Q: What does ML-r²SCAN give for tetragonal O2InSn9 (No. 123)?
A: The ε_1 at 633 nm is -20.

Q: What does ML-r²SCAN give for cubic Ca3Ir4Ga4 (No. 217)?
A: The density ρ is 8.8 g/cm^3.

Task: estimate the ML-HSE result for orthorhombic Sr5Sn5O17 (No. 58).
Answer: V/N 14 Å³ per atom

Task: estimate the ML-r²SCAN+rVV10 result for monoclinic Ag4Zr3Te6 (No. 12).
Answer: Young's modulus of elasticity 62 GPa

Task: estimate the ML-r²SCAN result for hexagonal Tm2Te (No. 189).
Answer: density ρ 9 g/cm^3

Q: What does ML-r²SCAN give for Zn2AuSb (F-43m)?
A: The reflectivity for light of wavelength 633 nm is 68 %.

Q: What does ML-r²SCAN+rVV10 give for amorphous N60H22Si18 at 2.154 g/cm³ (remark: a learned potential made the glass)?
A: The mean nearest-neighbour bond distance is 1.69 Å.

Q: What does ML-HSE give for triclinic AgBSe2 (No. 2)?
A: The estimated energy gap including spin-orbit interaction is 1.8 eV.

Task: estimate the ML-r²SCAN result for Hf4FeZn3 (P4/mmm).
Answer: sound velocity v_T (shear mode) 2.2 km/s

Task: estimate the ML-HSE result for triclinic Sr3CaSnTe5 (No. 1).
Answer: below-gap reflectance 0.20

Q: What does ML-r²SCAN give for ZnIn4Ge2 (C2/m)?
A: The imaginary permittivity ε″ at 633 nm is 32.

Task: estimate the ML-r²SCAN+rVV10 and r²SCAN result for TiGeO3 (P21/m).
Answer: effective mass of the hole polaron 3.2 m₀

Q: What does ML-r²SCAN and HSE06 give for YbBi2O4I (P4/mmm)?
A: The highest polar longitudinal optical phonon frequency is 546 cm-1.

Task: estimate the ML-r²SCAN + SOC result for rhombohedral Ca3Si2GeCO11 (No. 160).
Answer: spin-splitting parameter α of the conduction band 0.014 eV Å

Q: What does ML-r²SCAN give for orthorhombic Y3Zn16Ag4Sn4Pd2 (No. 42)?
A: The plasma frequency along the direction where it is highest is 4.5 eV.

Task: estimate the ML-r²SCAN result for orthorhombic CuGaSeS (No. 24).
Answer: highest longitudinal piezoelectric constant e 0.0 C/m²

Q: What does ML-r²SCAN+U give for hexagonal Ni6GeBi4O13 (No. 187)?
A: The amorphous limit of the lattice thermal conductivity is 0.9 W/(m K).

Q: What does ML-r²SCAN+rVV10 shifted to the HSE06 gap give for triclinic C8H6BCl2N (No. 2)?
A: The estimated absorption onset relative to the band gap is 0.06 eV.

Task: estimate the ML-r²SCAN result for orthorhombic Y5InAs4 (No. 63).
Answer: minimum unscreened ħω_p over polarizations 1.2 eV

Task: estimate the ML-r²SCAN result for AgGa6Ru (P-1).
Answer: ρλ along the most favorable axis 15 ×10⁻¹⁶ Ω m²

Q: What does ML-r²SCAN + SOC give for tetragonal boron trifluoride (No. 129)?
A: The linear spin-splitting coefficient for holes is 0.000 eV Å.

Task: estimate the ML-r²SCAN result for orthorhombic ZrSn3 (No. 59).
Answer: mean imaginary part of the interband dielectric function from 800 to 2500 nm 45

Task: estimate the ML-r²SCAN result for triclinic scandium selenite (No. 2).
Answer: elastic stiffness C44 29 GPa

Task: estimate the ML-r²SCAN result for tetragonal YZnTh5 (No. 123).
Answer: rms band velocity at the Fermi level 3.7 ×10⁵ m/s